compound  space group  case  theory  remark  result
Gd8TiSnO16  Pc  -  ML-r2SCAN  -  ΔHf -3.50 eV per atom
double perovskite Sr₂CrSbO₆  C2/m  (1 1 2̄) facet  ML-r2SCAN+U  -  ionisation energy 5.33 eV
a-Ge₂₂Sb₃₃Te₄₅  -  -  ML-r2SCAN+rVV10  a learned potential made the glass  per-atom formation energy 0.07 eV per atom
Na4HgAs2  R-3m  interstitial H  an ML model of the study of a defect (r2SCAN+rVV10, against HSE06's band edges)  further charges may be stable  defect formation enthalpy at mid-gap EF under the growth conditions most favourable to the defect 1.18 eV
CsBaH₃  Pm3̄m  -  ML-r2SCAN  -  ΔHf -0.45 eV per atom
Rb₂UPuO₆  Fm3̄m  (1 1 0) facet  ML-r2SCAN  -  ΔE_O* (r2SCAN) 2.18 eV
Ni₃S  Cmcm  (1 1 2) facet  an ML model of the study of adsorption in HSE06 (starting from r2SCAN+rVV10's structures)  -  E_ads(S) from HSE06 -1.38 eV
AlAs₀.₈₁₂₅Sb₀.₁₈₇₅–In₀.₅Ga₀.₅As₀.₈₁₂₅P₀.₁₈₇₅ heterointerface grown on Ge(110)  -  -  ML-HSE06 + spin-orbit coupling  this method failed a lab check  valence band lineup (first layer measured from the second layer) -0.27 eV
Li₄Zn₃Ag₂Pb₃F₁₈  P4₃  -  ML-r2SCAN  -  ΔHf -2.54 eV per atom
P solute in Mo at 500 K  -  -  ML-r2SCAN  -  free energy of grain boundary segregation -1.83 eV
aluminium (Al)  -  dilute-limit Pd incorporation  ML-r2SCAN  -  enthalpy of dissolution of the solute from its elemental form -1.48 eV
interface between CrP₂ and GaAs(001)  -  -  ML-r2SCAN  -  interfacial energy 1.38 J m-2